A fitted model's guesses for possibly hypothetical materials:

crystal & symmetry & method & plasma energy ħω_p [eV] \\
\hline
Li$_{5}$Ce$_{3}$S$_{8}$ & #166 & ML-r²SCAN & 0.5 \\
Nb$_{6}$Hf$_{16}$Sc$_{7}$ & #225 & ML-r²SCAN & 2.1 \\
ErCdGaFe$_{5}$Co$_{24}$ & #189 & ML-r²SCAN & 3.9 \\
La$_{2}$Co$_{2}$Si & #65 & ML-r²SCAN & 2.8 \\
La$_{5}$MoZn$_{2}$ & #140 & ML-r²SCAN & 2.2 \\
AlIr3Os2Au2 & Pmmn & ML-r²SCAN & 4.2 \\
YFe$_{2}$Sb$_{18}$Au$_{3}$ & #12 & ML-r2SCAN+rVV10 & 2.2 \\
La$_{3}$Ni$_{2}$Ge$_{7}$ & #65 & ML-r²SCAN & 3.5 \\
Cu$_{2}$PtAl & #216 & ML-r²SCAN & 8.3 \\
Li6SiSbPd26Rh2 & P4mm & ML-r²SCAN & 3.5 \\
Ta4TlTe2 & I4/mmm & ML-r²SCAN & 3.4 \\
Hf$_{3}$RhCu$_{2}$Pt$_{3}$ & #20 & ML-r²SCAN & 3.5 \\